Approximate values from a learned model for real and hypothetical materials (not first-principles results)

Zr3IrS [Cmcm]
functional: ML-DFT-r2SCAN
spectral position of the reflectivity minimum: 403 nm

Hf2Mg22Al3Fe5Au2 [P-3m1]
functional: ML-DFT-r2SCAN
spectral position of the reflectivity minimum: 565 nm

SrK2AgN [P4/mmm]
functional: ML-r²SCAN+rVV10
spectral position of the reflectivity minimum: 558 nm

CuMoNi2 [Pm]
functional: ML-DFT-r2SCAN
spectral position of the reflectivity minimum: 555 nm

SrScPt2Zn [I-4m2]
functional: ML-DFT-r2SCAN
spectral position of the reflectivity minimum: 495 nm

AlSiGe5 [F-43m]
functional: ML-DFT-r2SCAN
spectral position of the reflectivity minimum: 572 nm

Ba2La4Si5B10Au3 [Cm]
functional: ML-DFT-r2SCAN
spectral position of the reflectivity minimum: 527 nm

ScTi2Ag2 [Cmmm]
functional: ML-DFT-r2SCAN
spectral position of the reflectivity minimum: 510 nm

MgZrPdRe [P4mm]
functional: ML-DFT-r2SCAN
spectral position of the reflectivity minimum: 450 nm

TiZn5AgAu3 [R-3m]
functional: ML-DFT-r2SCAN
spectral position of the reflectivity minimum: 511 nm

Ce4Tm3In2Ga3Ni7 [P-4m2]
functional: ML-DFT-r2SCAN
spectral position of the reflectivity minimum: 503 nm

Ca3Ga4Rh4 [Immm]
functional: ML-DFT-r2SCAN
spectral position of the reflectivity minimum: 536 nm

TaAl2Cu5Au6 [I4/mmm]
functional: ML-DFT-r2SCAN
spectral position of the reflectivity minimum: 473 nm

Ca2In3Ga2 [C2/m]
functional: ML-DFT-r2SCAN
spectral position of the reflectivity minimum: 565 nm

Bi8Pd16PtRh7 [P2/m]
functional: ML-r²SCAN+rVV10
spectral position of the reflectivity minimum: 514 nm

Hf2NbMn3 [P21/m]
functional: ML-DFT-r2SCAN
spectral position of the reflectivity minimum: 468 nm

half-Heusler ZrCoSn
functional: ML-DFT-r2SCAN
spectral position of the reflectivity minimum: 481 nm

Ru2PdGe4 [I4/mmm]
functional: ML-DFT-r2SCAN
spectral position of the reflectivity minimum: 533 nm

Nb3Ir2Au3 [P-62m]
functional: ML-DFT-r2SCAN
spectral position of the reflectivity minimum: 506 nm

DyPdPt [P-62m]
functional: ML-DFT-r2SCAN
spectral position of the reflectivity minimum: 612 nm

LaNbCoGe2 [I-4m2]
functional: ML-DFT-r2SCAN
spectral position of the reflectivity minimum: 534 nm

ordered PdGa1.5In0.5 [P6/mmm]
functional: ML-DFT-r2SCAN
spectral position of the reflectivity minimum: 596 nm

Mg4Ir2AlGe [P-6m2]
functional: ML-DFT-r2SCAN
spectral position of the reflectivity minimum: 570 nm

MnNiRhAg [F-43m]
functional: ML-DFT-r2SCAN
spectral position of the reflectivity minimum: 453 nm